These calculated values have been blurred a little, so none is exact.

The approximate r2SCAN+rVV10 with HSE06 band edges number for the valence band offset of As2O5 with respect to AlP of P212121 As2O5(100) on F-43m AlP(100) is -2.94 eV.
Turning to an AlSb/AlGaSb (Al fraction 0.875) heterostructure grown on GaSb(001), the approximate HSE06 + SOC conduction band offset of Al0.875Ga0.125Sb with respect to AlSb amounts to about 0.0 eV.
Going by approximate HSE06, the association energy for neutral defects (positive if bound) for a pair made of a substitutional P impurity and a substitutional Mg impurity in cubic C (Fd-3m, no. 227) should be about 4.12 eV.
Applied to B3 AlSb(110) on a body-centered cubic Ag3PO4(110) substrate, approximate r2SCAN+rVV10 with HSE06 band edges gives the conduction band offset of AlSb with respect to Ag3PO4 as 1.00 eV.
Approximate r²SCAN migration energy (Em) for three-dimensional transport for diffusion of the Zr_{Ti}-V_{Ti} complex in cubic titanium carbide (TiC) (Fm-3m, no. 225, rock-salt) (remark: The C atoms round a vacancy of Ti can bond to each other in many ways, of which a search meets only some): 5.57 eV.
With exchange and correlation described by approximate r2SCAN+rVV10 with HSE06 band edges, the valence band offset of WSSe with respect to WSeTe for a WSeTe/WSSe heterobilayer (remark: this method failed a lab check: barrier for holes) is -0.31 eV.
Approximate r²SCAN transition level (0/2-) above Ev for a pair made of N incorporated on the O sublattice and Ga incorporated on the Mg sublattice in magnesium oxide (MgO): 5.87 eV.
